Q: What does ML-r2SCAN+rVV10 give for FeAl$_{3}$Si$_{2}$(100) [Pbcn] covered by Cs$_{2}$TeCl$_{6}$(100) [Fm-3m] (remark: this method failed a lab check)?
A: The work of separation per unit area is 0.44 J/m2.

Q: What does ML-r2SCAN+rVV10 give for Pm-3n Nb3Sn(100) on Pmn21 Cu2CdSiSe4(010) (remark: this method failed a lab check)?
A: The work of separation per unit area is 2.11 J/m2.

Task: estimate the ML-r2SCAN+rVV10 result for SiO$_{2}$(10-10) [P3$_{2}$21] covered by Co(0001) [P6$_{3}$/mmc] (remark: this method failed a lab check).
Answer: work of separation per unit area 2.46 J/m2

Task: estimate the ML-r2SCAN+rVV10 result for Rb2PtCl6(110) (Fm-3m) with a CoB(110) (Pnma) overlayer (remark: this method failed a lab check).
Answer: work of separation per unit area 0.87 J/m2

Task: estimate the ML-r2SCAN+rVV10 result for LaTaO$_{4}$(100) [P2$_{1}$/c] covered by CdSe(111)A [F-43m] (remark: this method failed a lab check).
Answer: work of separation per unit area 0.75 J/m2

Q: What does ML-r2SCAN+rVV10 give for Lu$_{2}$O$_{3}$(100) [Ia-3] covered by InPO$_{4}$(011) [Cmcm] (remark: this method failed a lab check)?
A: The work of separation per unit area is 1.80 J/m2.

Q: What does ML-r2SCAN+rVV10 give for Cm AlGa3N4(010) [wurtzite (11-20)] on R-3m NiBr2(0001) (remark: this method failed a lab check)?
A: The work of separation per unit area is 0.30 J/m2.

Task: estimate the ML-r2SCAN+rVV10 result for Pnma Co2Si(001) on Ia-3d Gd3Ga5O12(110) (remark: this method failed a lab check).
Answer: work of separation per unit area 2.15 J/m2

Q: What does ML-r2SCAN+rVV10 give for YPd$_{3}$(100) [Pm-3m] covered by ZnSe(110) [F-43m], fit 4 (remark: this method failed a lab check)?
A: The work of separation per unit area is 1.83 J/m2.

Q: What does ML-r2SCAN+rVV10 give for GaSe(0001) [P-6m2] covered by KMgF$_{3}$(110) [Pm-3m] (remark: this method failed a lab check)?
A: The work of separation per unit area is 0.23 J/m2.

Q: What does ML-r2SCAN+rVV10 give for TaP(103) [I4$_{1}$md] covered by Cu$_{2}$SiS$_{3}$(010) [Cc] (remark: this method failed a lab check)?
A: The work of separation per unit area is 1.10 J/m2.

Q: What does ML-r2SCAN+rVV10 give for RbO(011) [Immm] covered by TlF(001) [Pbcm] (remark: this method failed a lab check)?
A: The work of separation per unit area is 0.31 J/m2.

Q: What does ML-r2SCAN+rVV10 give for AlTaO$_{4}$(010) [Pbcn] covered by K$_{2}$MgH$_{4}$(001) [I4/mmm] (remark: this method failed a lab check)?
A: The work of separation per unit area is 0.94 J/m2.

Q: What does ML-r2SCAN+rVV10 give for I4/mmm WSi2(101) on P63/mmc WSe2(0001), fit 2 (remark: this method failed a lab check)?
A: The work of separation per unit area is 0.38 J/m2.

Task: estimate the ML-r2SCAN+rVV10 result for Nb$_{3}$Te(110) [Pm-3n] covered by SrSiO$_{3}$(10-1) [C2/c] (remark: this method failed a lab check).
Answer: work of separation per unit area 1.59 J/m2

Q: What does ML-r2SCAN+rVV10 give for Cmcm KCuO2(010) on Pcca BiGaO3(001) (remark: this method failed a lab check)?
A: The work of separation per unit area is 0.31 J/m2.

Task: estimate the ML-r2SCAN+rVV10 result for WP$_{2}$(010) [Cmc2$_{1}$] covered by Pt(111) [Fm-3m] (remark: this method failed a lab check).
Answer: work of separation per unit area 3.00 J/m2

Task: estimate the ML-r2SCAN+rVV10 result for ErNiSb(110) [F-43m] covered by CaTe(100) [Fm-3m] (remark: this method failed a lab check).
Answer: work of separation per unit area 0.94 J/m2

Task: estimate the ML-r2SCAN+rVV10 result for Immm RbO(001) on F-43m AlP(110) (remark: this method failed a lab check).
Answer: work of separation per unit area 0.35 J/m2

Task: estimate the ML-r2SCAN+rVV10 result for Al$_{2}$O$_{3}$(01-12) [R-3c] covered by ZnGa$_{2}$O$_{4}$(100) [Fd-3m] (remark: this method failed a lab check).
Answer: work of separation per unit area 2.28 J/m2

Q: What does ML-r2SCAN+rVV10 give for K$_{2}$HgO$_{2}$(001) [I4/mmm] covered by Y$_{3}$Ge$_{4}$(001) [Cmcm] (remark: this method failed a lab check)?
A: The work of separation per unit area is 1.62 J/m2.

Q: What does ML-r2SCAN+rVV10 give for Nb$_{2}$O$_{5}$(100) [C2/c] covered by CsAuCl$_{3}$(112) [I4/mmm] (remark: this method failed a lab check)?
A: The work of separation per unit area is 0.38 J/m2.

Task: estimate the ML-r2SCAN+rVV10 result for SrCN$_{2}$(01-12) [R-3m] covered by MgF$_{2}$(100) [P4$_{2}$/mnm] (remark: this method failed a lab check).
Answer: work of separation per unit area 0.76 J/m2

Task: estimate the ML-r2SCAN+rVV10 result for Pnma SrH2(100) on Fm-3m Na2Te(110) (remark: this method failed a lab check).
Answer: work of separation per unit area 0.58 J/m2